# A fitted model's guesses for known or invented materials

Task: estimate the ML-r2SCAN meta-GGA result for the Sc₃Ti/a-ZrO₂ interface (remark: a learned potential made the glass; this method failed a lab check).
Answer: gate electrode EWF 3.60 eV